Estimates from a network trained on simulations for materials that may not exist (not simulated directly).

1. Sr3BiAlO6 in P2_1/c, no. 14: ML-HSE06 (remark: without LO-TO splitting) highest zone-center phonon 722 cm⁻¹
2. Tl2CoBr4 in P21/c: ML-r2SCAN+U+rVV10 (remark: without LO-TO splitting) highest zone-center phonon 241 cm⁻¹
3. Na4TaNb3O12 in Cmm2, no. 35: ML-HSE06 (remark: without LO-TO splitting) highest zone-center phonon 956 cm⁻¹
4. Fe4Se5 in P4/n: ML-r2SCAN+rVV10 (remark: without LO-TO splitting) highest zone-center phonon 288 cm⁻¹
5. Mo2O4(As2O7) in Pnma: ML-r2SCAN+U (remark: without LO-TO splitting) highest zone-center phonon 1083 cm⁻¹
6. Cu2MgGeTe2S2 in Fmm2, no. 42: ML-r²SCAN (remark: without LO-TO splitting) highest zone-center phonon 339 cm⁻¹
7. RbCrS2 in R-3m, no. 166: ML-r²SCAN (remark: without LO-TO splitting) highest zone-center phonon 336 cm⁻¹
8. BiGa2AlS6 in C2/c, no. 15: ML-r²SCAN (remark: without LO-TO splitting) highest zone-center phonon 476 cm⁻¹
9. Cr6N5 in P-6m2: ML-r²SCAN (remark: without LO-TO splitting) highest zone-center phonon 662 cm⁻¹
10. HfSn3O8 in Cmmm, no. 65: ML-r2SCAN0 (remark: without LO-TO splitting) highest zone-center phonon 796 cm⁻¹
11. Sr7Mg6ZrAl3N13 in P-1, no. 2: ML-r2SCANh (remark: without LO-TO splitting) highest zone-center phonon 756 cm⁻¹
12. Hf4V3Cu2O17 in Amm2: ML-r²SCAN (remark: without LO-TO splitting) highest zone-center phonon 940 cm⁻¹
13. Ca2TiO4 in P4_2/ncm, no. 138: ML-r²SCAN (remark: without LO-TO splitting) highest zone-center phonon 816 cm⁻¹
14. Li2Hf3O6(O2) in Cmcm, no. 63: ML-HSE06 (remark: without LO-TO splitting) highest zone-center phonon 954 cm⁻¹
15. Cs4K16RbNa3P8 in Cm, no. 8: ML-r2SCAN+rVV10 (remark: without LO-TO splitting) highest zone-center phonon 243 cm⁻¹
16. Zr(NaPO4)2 in I4_1cd, no. 110: ML-r²SCAN (remark: without LO-TO splitting) highest zone-center phonon 1194 cm⁻¹
17. InGa2F9 in P4mm, no. 99: ML-r²SCAN (remark: without LO-TO splitting) highest zone-center phonon 677 cm⁻¹
18. AgUS3 in R3c, no. 161: ML-r²SCAN (remark: without LO-TO splitting) highest zone-center phonon 369 cm⁻¹
19. C11H11N3O4 in P4_2/mnm, no. 136: ML-r²SCAN (remark: without LO-TO splitting) highest zone-center phonon 3335 cm⁻¹
20. BaV2O6 in C222, no. 21: ML-r²SCAN (remark: without LO-TO splitting) highest zone-center phonon 985 cm⁻¹
21. Li3Ca3Al5GaSb9 in Pbcn, no. 60: ML-r2SCAN+rVV10 (remark: without LO-TO splitting) highest zone-center phonon 383 cm⁻¹
22. NaH2PO4 in Pnma, no. 62: ML-r²SCAN (remark: without LO-TO splitting) highest zone-center phonon 3172 cm⁻¹
23. Sr2YOsO6 in R3m, no. 160: ML-r²SCAN (remark: without LO-TO splitting) highest zone-center phonon 806 cm⁻¹
24. MoO3 in P2_1/c, no. 14: ML-r2SCAN+U (remark: without LO-TO splitting) highest zone-center phonon 1041 cm⁻¹